Properties predicted by machine learning for possibly hypothetical materials:

1. hexagonal Ti(0001)/orthorhombic CaNb2O4(010) contact: ML-r²SCAN+rVV10 with HSE06 band edges (remark: this method failed a lab check) n-SBH 2.09 eV
2. P4/mmm TiAl(101) on R-3m KNdTe2(0001): ML-r²SCAN+rVV10 with HSE06 band edges (remark: this method failed a lab check; 4f levels left out) n-SBH 1.81 eV
3. P63/mmc Os(10-11) on Fm-3m MgO(100): ML-r²SCAN+rVV10 with HSE06 band edges (remark: this method failed a lab check) n-SBH 3.69 eV
4. orthorhombic V3B4(001)/rhombohedral Bi2Te2Se(0001) contact: ML-r²SCAN+rVV10 with HSE06 band edges (remark: this method failed a lab check) n-SBH -0.75 eV
5. Fm-3m Au(100) on P63/mmc SrCuAs(10-10): ML-r²SCAN+rVV10 with HSE06 band edges (remark: this method failed a lab check) n-SBH 0.73 eV
6. cubic Ag(111)/SiC(110) (F-43m) contact: ML-r²SCAN+rVV10 with HSE06 band edges (remark: this method failed a lab check) n-SBH 0.63 eV
7. orthorhombic Ag3Sn(001)/tetragonal Sr3Ti2O7(001) contact: ML-r²SCAN+rVV10 with HSE06 band edges (remark: this method failed a lab check) n-SBH 0.82 eV
8. hexagonal Co(0001)/hexagonal GaN(10-10) contact: ML-r²SCAN+rVV10 with HSE06 band edges (remark: this method failed a lab check) n-SBH 1.29 eV
9. cubic Ag(111)/hexagonal SrCuAs(11-20) contact: ML-r²SCAN+rVV10 with HSE06 band edges (remark: this method failed a lab check) n-SBH 0.48 eV
10. Fm-3m GdSb(100) on I-43m Ca4Al6O13(100): ML-r²SCAN+rVV10 with HSE06 band edges (remark: this method failed a lab check; 4f levels left out) n-SBH 1.43 eV
11. Pm-3m MgAg(110) on I41/amd ZrSiO4(110): ML-r²SCAN+rVV10 with HSE06 band edges (remark: this method failed a lab check) n-SBH 1.36 eV
12. hexagonal MoP(10-11)/orthorhombic SrTa2O6(001) contact: ML-r²SCAN+rVV10 with HSE06 band edges (remark: this method failed a lab check) n-SBH 0.77 eV
13. orthorhombic TiSi(001)/cubic AgBr(100) contact: ML-r²SCAN+rVV10 with HSE06 band edges (remark: this method failed a lab check) n-SBH 0.55 eV
14. hexagonal Ti(0001)/monoclinic LiTa3O8(110) contact: ML-r²SCAN+rVV10 with HSE06 band edges (remark: this method failed a lab check) n-SBH 0.34 eV
15. cubic HoHg(111)/cubic Cs2TeCl6(100) contact, fit 3: ML-r²SCAN+rVV10 with HSE06 band edges (remark: this method failed a lab check; 4f levels left out) n-SBH 0.99 eV
16. orthorhombic W2C(010)/orthorhombic SrCaGe(100) contact: ML-r²SCAN+rVV10 with HSE06 band edges (remark: this method failed a lab check) n-SBH 0.22 eV
17. P42/mnm CoGa3(001) on P-4m2 InGaP2(100) [zincblende (110)]: ML-r²SCAN+rVV10 with HSE06 band edges (remark: this method failed a lab check) n-SBH 1.01 eV
18. tetragonal CoGa3(001)/monoclinic ScAl3N4(010) [wurtzite (11-20)] contact: ML-r²SCAN+rVV10 with HSE06 band edges (remark: this method failed a lab check) n-SBH 2.33 eV
19. cubic LaMg(100)/tetragonal ZnGeAs2(110) contact: ML-r²SCAN+rVV10 with HSE06 band edges (remark: this method failed a lab check) n-SBH 0.54 eV
20. Cmcm ScGe2(010) on Pnma Ca2Si(001): ML-r²SCAN+rVV10 with HSE06 band edges (remark: this method failed a lab check) n-SBH 0.56 eV
21. P6422 TaSi2(10-10) on Pbca ZnAs(100): ML-r²SCAN+rVV10 with HSE06 band edges (remark: this method failed a lab check) n-SBH 0.80 eV
22. cubic Ni(111)/monoclinic B4C(010) contact: ML-r²SCAN+rVV10 with HSE06 band edges (remark: this method failed a lab check) n-SBH 2.47 eV
23. tetragonal Ta2B(101)/cubic ThO2(110) contact: ML-r²SCAN+rVV10 with HSE06 band edges (remark: this method failed a lab check) n-SBH 1.75 eV
24. cubic NdSb(100)/monoclinic YNbO4(22-1) contact: ML-r²SCAN+rVV10 with HSE06 band edges (remark: this method failed a lab check; 4f levels left out) n-SBH 0.92 eV